Neural-network predictions for materials that may not exist (not calculations).

| Crystal | Symmetry | Case | Method | Remark | Result |
|---|---|---|---|---|---|
| Na2Co2SnO2F5 | Ama2 | - | ML-r2SCAN+U | - | electron effective mass 1.24 m_0 |
| cubic SnF3 (100)/hexagonal MoS2 (0001) heterojunction | - | - | ML-r2SCAN+rVV10 with HSE06 band edges | - | valence band discontinuity ΔE_v (positive if higher in SnF3) -2.25 eV |
| K3Ag3As2 | R-3m | substitutional phosphorus impurity at the arsenic site | ML-HSE06 hybrid DFT | further charges may be stable | (0/-) CTL above the VBM 2.05 eV |
| In0.0625Al0.9375P/In0.25Ga0.75As0.0625P0.9375 on GaAs(001) | - | - | ML-HSE06 + spin-orbit coupling | this method failed a lab check | conduction band discontinuity ΔE_c (positive if higher in In0.25Ga0.75As0.0625P0.9375) 0.48 eV |
| non-crystalline Zr-La-Hf-O (cation ratio Zr:La:Hf = 66:23:11) | - | - | ML-r2SCAN+rVV10 | a learned potential made the glass | Young modulus 122 GPa |
| Zr4Ti3SiB12 (010) | Cmcm | - | ML-RPBE | - | ΔE_C (RPBE) 1.19 eV |
| Mg34InAgTe4Se26S6 | P-42m | - | ML-r2SCAN+rVV10 | - | ΔH_f -1.37 eV per atom |
| cubic calcium difluoride | - | substitutional lanthanum impurity at the calcium site | ML-r2SCAN with HSE06 band edges | further charges may be stable | (0/-) CTL above the VBM 8.85 eV |
| Sc3Re2AlB4 (10-18) | P63/mmc | - | ML-r2SCAN meta-GGA | - | electron work function 3.82 eV |
| Ti3B5Sb | Pbcn | - | ML-r2SCAN meta-GGA | - | ΔH_f -0.80 eV per atom |
| Ge3S5 | C2/c | - | ML-r2SCAN+rVV10 | - | ΔH_f -0.31 eV per atom |
| ZrFe4Be8 | I4/mmm | - | ML-r2SCAN meta-GGA | - | ΔH_f -0.16 eV per atom |
| AuIrO4 | C2/c | - | ML-r2SCAN+U | - | ΔH_f -0.49 eV per atom |
| PbCaF6 | R-3 | - | ML-r2SCAN meta-GGA | - | ε_s 5.63 |
| In0.5Al0.125Ga0.375As/GaSb0.6875As0.3125 interface, (001) orientation, at the in-plane lattice constant of InP | - | - | ML-HSE06 + spin-orbit coupling | this method failed a lab check | valence band discontinuity ΔE_v (positive if higher in In0.5Al0.125Ga0.375As) -0.64 eV |
| Zn2TcO4(TeO3) | P21 | - | ML-r2SCAN meta-GGA | - | m_h* 16.0 m_0 |